triclinic SrSi7P10 in P1, C_P
functional: ML-r2SCAN with HSE06 band edges
remark: further charges may be stable
charge-state transition level (0/-1) referenced to the VBM: 0.21 eV

Pt in Au at 600 K
functional: ML-r2SCAN
grain boundary segregation free energy: -0.06 eV